* Fe4Lu6O12S [Cm]: ML-DFT-HSE06 predicted band gap 2.80 eV
* ScInN2 [#166], (02-21) face: ML-r2SCAN+rVV10 ionization energy 4.46 eV